Task: estimate the ML-r²SCAN result for tetragonal RhMn₃Pt₄ [I4/mmm, #139].
Answer: reflectance (650 nm) 61.8 %

Q: What does ML-r2SCAN+rVV10 give for hexagonal SrCo₂Cu₅Au₂Se₁₀ [P6̄m2, #187]?
A: The reflectance (650 nm) is 38.6 %.

Q: What does ML-r²SCAN give for orthorhombic YZn₂Pd [Cmcm, #63]?
A: The reflectance (650 nm) is 61.3 %.

Q: What does ML-r²SCAN give for tetragonal AuCuGe₂ [P4/mmm, #123]?
A: The reflectance (650 nm) is 77.2 %.

Q: What does ML-r²SCAN give for Ca2Ag3Cu5 [P-4m2]?
A: The reflectance (650 nm) is 75.8 %.

Q: What does ML-r²SCAN give for Ga5RuSe2O2 [Pm]?
A: The reflectance (650 nm) is 33.5 %.

Q: What does ML-r²SCAN give for tetragonal ZrTaPd [P4/nmm, #129]?
A: The reflectance (650 nm) is 54.2 %.

Q: What does ML-r²SCAN give for monoclinic Ag₂Cu₄Ga [C2/m, #12]?
A: The reflectance (650 nm) is 80.1 %.